Compound & Symmetry & System & Theory & Remark & Result \\
\hline
uranium oxide UO$_4$ & No. 8 & - & ML-HSE & - & estimated band gap 3.18 eV \\
(Nb$_2$O$_5$)$_{0.198}$(GeO$_2$)$_{0.371}$(SiO$_2$)$_{0.347}$(TiO$_2$)$_{0.084}$ glass & - & - & ML-r2SCAN+rVV10 & a learned potential made the glass & Young's modulus 56 GPa \\
DyCo6Ge6 & P6/mmm & (10-13) surface & ML-r²SCAN & - & work function 4.31 eV \\
intermetallic YNi$_2$Al & No. 166 & neutral V$_{Ni}$ defect, Ni-rich & ML-r²SCAN & - & formation energy 1.31 eV \\
intermetallic Lu$_2$AuIn & No. 139 & (105) slab & ML-r²SCAN & - & adsorption energy of H by r2SCAN -0.77 eV \\
(SiO$_2$)$_{0.54}$(TiO$_2$)$_{0.46}$ glass & - & - & ML-r²SCAN & a learned potential made the glass & static dielectric constant 8.6 \\
scandium molybdenum germanide Sc$_2$Mo$_3$Ge$_4$ & No. 62 & (100) slab & ML-r²SCAN & - & work function 3.74 eV \\
α-FeSi2 on Ge(001) & - & - & ML-r²SCAN & - & interface energy 1.68 J/m² \\
ordered Hg$_{0.25}$Cd$_{0.75}$Te & No. 215 & Li$_{Cd}$ defect & ML-r2SCAN+rVV10 with HSE06 band edges & further charges may be stable & transition level above valence band (0/-1) 0.04 eV \\
Zn$_{0.9375}$Mg$_{0.0625}$S$_{0.125}$Se$_{0.875}$/Al$_x$Ga$_{1-x}$As (x = 0.5625), (001) orientation, at the in-plane lattice constant of InP & - & - & ML-HSE06+SOC & this method failed a lab check & hole barrier from the first layer into the second -0.72 eV \\
PbSe(110) on top of Na$_2$O(110) & - & - & ML-r2SCAN+rVV10 with HSE06 band edges & - & valence offset (film less substrate) 1.93 eV \\
amorphous Al49B30Si21 oxide & - & - & ML-r2SCAN+rVV10 & a learned potential made the glass & formation energy -2.93 eV/atom \\
lanthanum titanium germanide LaTi$_4$Ge$_3$ & No. 123 & - & ML-r²SCAN & - & plasma frequency 2.35 eV \\
Be$_2$Al$_8$SiO$_{16}$ & No. 160 & - & ML-HSE & - & estimated band gap 7.22 eV \\
intermetallic Ta$_2$IrPd & No. 123 & - & ML-revTPSS & - & estimated band gap 0.00 eV \\
Ta$_{0.7}$Sc$_{0.3}$O$_{2.2}$/GaN & - & - & ML-r2SCAN with hybrid band edges & a learned potential made the glass; this method failed a lab check & electron barrier 1.51 eV \\